Surrogate-model predictions

Ru(0001)–B-terminated Ta2B(001) interface; ML-r2SCAN+rVV10 (remark: this method has passed no lab check, and failed one on pairs that react); work of separation: 5.47 J/m²
cubic ZrRu(111)/hexagonal PtSn(10-11) interface; ML-r2SCAN+rVV10; work of separation: 3.74 J/m²
rutile IrO2(110)/cubic BaS(100) interface; ML-r2SCAN+rVV10 (remark: this method failed a lab check: work of separation); work of separation: 1.19 J/m²
δ-Ni2Si(001)/orthorhombic InI(010) interface; ML-r2SCAN+rVV10 (remark: this method failed a lab check: work of separation); work of separation: 1.34 J/m²
bcc W(111)/γ′-Cu3Al(100) interface; ML-r2SCAN+rVV10; work of separation: 3.81 J/m²
cubic HoTl(111)/pyrite-type PdSb2(111) interface; ML-r2SCAN+rVV10; work of separation: 2.74 J/m²
cubic Ta3Al2C(100)/SiO2(001) [P4_12_12] interface; ML-r2SCAN+rVV10 (remark: this method failed a lab check: work of separation); work of separation: 2.69 J/m²
cubic C(110)/cubic Ag3PO4(110) interface; ML-r2SCAN+rVV10; work of separation: 2.6 J/m²
CaFe2O4-type SrY2O4(001)/cubic SnTe(100) interface; ML-r2SCAN+rVV10; work of separation: 0.74 J/m²
orthorhombic PdSi(011)/hexagonal Hf(10-11) interface; ML-r2SCAN+rVV10; work of separation: 3.68 J/m²
tetragonal TaO2(100)/tetragonal WSi2(001) interface; ML-r2SCAN+rVV10; work of separation: 1.63 J/m²
cubic Cu3Au(110)/orthorhombic P(010) interface; ML-r2SCAN+rVV10 (remark: this method failed a lab check: work of separation); work of separation: 1.59 J/m²
bcc Na(100)/trigonal Sm2O2S(01-11) interface; ML-r2SCAN+rVV10 (remark: this method failed a lab check: work of separation); work of separation: 0.55 J/m²
R3c Ag3AsS3(11-20) on I4/mmm Ba2HfS4(110); ML-r2SCAN+rVV10; work of separation: 0.81 J/m²
Ir(001)–MoB(110) interface; ML-r2SCAN+rVV10 (remark: this method has passed no lab check, and failed one on pairs that react); work of separation: 5.15 J/m²
P63/mmc V2AlC(0001) on P-3m1 Li2CeP2(0001); ML-r2SCAN+rVV10 (remark: this method failed a lab check: work of separation); work of separation: 2.44 J/m²
cubic MgAu(110)/fluorite-type PrH2(110) interface; ML-r2SCAN+rVV10; work of separation: 1.3 J/m²
tetragonal MoO2(001)/cubic BaO(100) interface; ML-r2SCAN+rVV10 (remark: this method failed a lab check: work of separation); work of separation: 1.16 J/m²
orthorhombic NiSi(001)/cubic Nb3Pt(100) interface; ML-r2SCAN+rVV10; work of separation: 4.7 J/m²
orthorhombic Nb2B3(010)/cubic MnO(100) interface; ML-r2SCAN+rVV10 (remark: this method failed a lab check: work of separation); work of separation: 2.83 J/m²
fcc Au(111)/tetragonal Ta5Si3(211) interface; ML-r2SCAN+rVV10; work of separation: 3.32 J/m²
tetragonal Mo5Si3(100)/rhombohedral NaHF2(01-12) interface; ML-r2SCAN+rVV10 (remark: this method failed a lab check: work of separation); work of separation: 0.81 J/m²
monoclinic Nb2Se3(10-1)/cubic TmAu(100) interface; ML-r2SCAN+rVV10; work of separation: 2.05 J/m²
orthorhombic YGe(001)/AlB2-type YSi2(10-11) interface; ML-r2SCAN+rVV10; work of separation: 2.22 J/m²